Surrogate-model predictions for materials that may not exist (not calculations):

A neutral C vacancy in Hf4CoC2 (Cmcm) (C-rich) was studied in ML-r2SCAN, where its ΔEf equals 2.68 eV. Within ML-r2SCAN, the Al4 Pt1 Si2 Tb2 (1 0 3) surface (I4/mmm) is found to have a work function φ of 3.93 eV. Within ML-r2SCAN, amorphous TiBiTaOx (Ti:Bi:Ta = 57:31:12) (remark: a learned potential made the glass) is found to have an ε(0) of 30.3. Hf1 O6 Sn1 Ti1 (P4_2nm) was studied in ML-r2SCAN, where its hole eff. mass equals 1.80 m_0. F7 Na1 Sn1 Zr1 (Pnma) was studied in ML-PBE0 (remark: without LO-TO splitting), where its highest optical phonon frequency at Γ equals 570 cm^-1. A germanium-on-magnesium antisite in melilite-type Ba2MgGe2O7 (at the chemical potential limit most favorable to the defect) was studied in ML-r2SCAN with HSE06 band edges (remark: further charges may be stable), where its energy of defect formation with the Fermi level at the gap centre equals -0.51 eV. Within ML-r2SCAN, As3 Na3 Pd1 (Pnma) is found to have an estimated energy band gap of 0.00 eV. Within ML-r2SCAN, the Mo1 O8 V2 (2 0 -1) surface (Cm) is found to have a surface energy per unit area of 0.41 J m⁻².